{"compound": "(100)-oriented orthorhombic Mn2LaYAl2O8 surface", "space_group": "Pmc21", "method": "ML-DFT-r2SCAN", "E_surf [J/m²]": 1.30}
{"compound": "(10-1)-oriented monoclinic NaInAlSi2N5 surface", "space_group": "P21", "method": "ML-DFT-r2SCAN", "E_surf [J/m²]": 1.64}